# Neural-network predictions

- MgMnO2 (Pna2_1, #33): ML-HSE06 electronic permittivity 3.22
- CaB2C2 (I4/mcm, #140), La_{Ca}: ML-r²SCAN with HSE06 band edges (remark: further charges may be stable) transition level above valence band (+1/0) 0.94 eV
- amorphous Sc32Si31Al27Y10 oxynitride with 38% N: ML-HSE06 (remark: a learned potential made the glass) estimated gap with tail states 4.05 eV
- SiO2/HfO2 (amorphous, oxide dipole layer with Ho/Nb = 75/25): ML-r2SCAN (remark: a learned potential made the glass; this method failed a lab check; the HfO2 is largely crystalline) threshold shift -0.228 V
- actinium(III) chloride (P6_3/m, #176), O_{Cl}: ML-HSE06 (remark: further charges may be stable) transition level above valence band (+1/0) 1.51 eV
- C14H18N2O5Zn (C2/c, #15): ML-r²SCAN+rVV10 hole mass 8.1 m_e
- V(110)/monolayer BiOBr contact: ML-r²SCAN+rVV10 with HSE06 band edges (remark: this method failed a lab check) electron barrier -0.59 eV
- AuTi11N12 (R32, #155), (21-31) slab: ML-r2SCAN work function 3.39 eV
- HoHfB4 (P6/mmm, #191): ML-r2SCAN bulk modulus 214 GPa
- monolayer BiOBr on Cu(110): ML-r²SCAN+rVV10 unrelaxed work of separation 0.55 J/m²
- NpScAg2Ru2O10 (C2/c, #15): ML-r2SCAN static dielectric constant 31.3
- GeS2 (I41/acd), Cl on S's site: ML-r²SCAN+rVV10 with HSE06 band edges (remark: further charges may be stable) transition level above valence band (+1/0) 1.99 eV